MgGa2GeN4 (Pc)
functional: ML-DFT (r2SCAN)
high-frequency dielectric constant ε∞: 5.05

Ti-terminated PbTiO3(100) covered by In(101)
functional: ML-r2SCAN+rVV10
remark: this method failed a lab check
W_sep: 0.69 J/m²

barium strontium bismuth oxide Ba3Sr3Bi3O2 (I4/mmm, No. 139)
functional: ML-r2SCAN+rVV10
shear modulus: 19.6 GPa

P63/mmc Ti2AlC(0001) on Fm-3m AgBr(111)
functional: ML-r2SCAN+rVV10 with HSE06 band edges
remark: this method failed a lab check
n-SBH: 0.11 eV

barium yttrium silver telluride BaYAgTe3 (Cmcm, No. 63), T = 300 K
functional: ML-r2SCAN+rVV10
monoisotopic lattice thermal conductivity: 1.38 W/(m K)

gadolinium magnesium nickel telluride GdMgNi3Te (P6/mmm, No. 191)
functional: ML-r2SCAN+rVV10
estimated band gap: 0.00 eV

CdSbS2Cl (Pnma, No. 62), antimony-site selenium
functional: ML-r2SCAN with HSE06 band edges
remark: further charges may be stable
(+1/0) donor level above the valence band: 1.18 eV

silver thorium nitride Ag2ThN2 (R-3m, No. 166)
functional: ML-DFT (r2SCAN)
valence-band hole effective mass: 0.83 m₀

nickel zirconium selenide Ni3ZrSe4 (P-43m, No. 215)
functional: ML-DFT (r2SCAN)
estimated band gap: 0.00 eV

AlN/In0.1875Ga0.8125N on Al0.6875Ga0.3125N(0001)
functional: ML-HSE06 with spin–orbit coupling
remark: this method failed a lab check
valence band discontinuity ΔEv (positive if higher in AlN): -0.99 eV

CrP2 on an AlN(10-10) substrate
functional: ML-r2SCAN with HSE06 band edges
remark: this method failed a lab check
n-SBH: 2.33 eV

Ag3ScGeO5 (C2/m, No. 12), (010)-oriented surface, from the bulk band edges
functional: ML-DFT (r2SCAN)
E_vac − E_VBM: 5.27 eV